Compound & Symmetry & Case & Functional & Remark & Result \\
\hline
Fm$\bar{3}$m barium magnesium tungstate (110)/Fd$\bar{3}$m germanium (110) interface, fit 3 & - & - & ML-r²SCAN+rVV10 & this method failed a lab check & work of separation 1.01 J/m² \\
Al15 Bi2 Cu3 Rh3 Zn1 & Imm2 & - & ML-r²SCAN & - & plasma frequency 4.16 eV \\
glassy Na$_8$S$_9$Se$_{83}$ & - & - & ML-r²SCAN+rVV10 & a learned potential made the glass & Young's modulus 12.8 GPa \\
Au3 Er1 & Pmmn & - & ML-r²SCAN & - & phonon-limited resistivity at 300 K 15.1 μΩ cm \\
Al$_{0.125}$In$_{0.875}$P/ZnTe$_{0.25}$Se$_{0.75}$ heterojunction on GaAs(001) & - & - & ML-HSE06 + spin-orbit coupling & this method failed a lab check & electron barrier from the first layer into the second 0.20 eV \\
P6$_3$/mmc sodium arsenide (10$\bar{1}$1)/Pnma germanium selenide (001) heterointerface & - & - & ML-r²SCAN+rVV10 with HSE06 band edges & - & valence offset (film less substrate) 0.04 eV \\
La2MnVO6 & P21/c & neutral O vacancy, O-rich & ML-r²SCAN & - & formation energy 5.08 eV \\
Ge1 In2 & Fm$\bar{3}$m & neutral vacant Ge site ($\mathrm{Va_{Ge}}$), μ_Ge at the Ge-rich limit & ML-r²SCAN & - & formation energy 0.41 eV \\
VP$_2$ (vanadium diphosphide) & Pna2$_1$ & - & ML-HSEsol & - & static dielectric constant 27.3 \\
Na2PbZr2O6 & C2/m & (001) surface & ML-r²SCAN & - & ionization energy 3.92 eV \\
amorphous La79As21 oxynitride with 9% N & - & - & ML-HSE & a learned potential made the glass & estimated gap with tail states 4.14 eV \\
SrTi$_{0.75}$Sn$_{0.25}$O$_3$/silver tantalate heterojunction on NdScO$_3$(001) & - & - & an ML model of a dielectric-dependent hybrid + spin-orbit coupling & this method failed a lab check & electron barrier from the first layer into the second 0.06 eV \\
Cd1 O3 Zn2 & Imm2 & - & ML-r²SCAN & - & hole mass 1.44 m_e \\
amorphous Co67C15N14B4 at 2.284 g/cm³ & - & - & ML-r²SCAN+rVV10 & a learned potential made the glass & Young's modulus 195 GPa \\
barium zirconate/barium zirconate heterojunction on SrZr$_{0.75}$Sn$_{0.25}$O$_3$(001) & - & - & an ML model of a dielectric-dependent hybrid + spin-orbit coupling & this method failed a lab check & electron barrier from the first layer into the second 0.00 eV \\
Ti$_2$Cu$_3$/4H-SiC (000$\bar{1}$) interface & - & - & ML-r²SCAN with HSE06 band edges & this method failed a lab check & electron barrier 1.17 eV \\